Surrogate-model predictions

crystal; symmetry; case; method; result
quartz-type GeO2; -; N occupying one O site immediately neighbouring an interstitial K atom; ML-predicted HSE06; binding energy (positive if they attract) (N_O(+1) + K_i(+1) → N_O–K_i(+2)) -0.66 eV
HfO2; Pca21; 1NN complex of N at an interstitial site with K at an interstitial site; surrogate HSE06; binding energy (positive if they attract) (K_i(-1) + N_i(-1) → K_i–N_i(-2)) 0.46 eV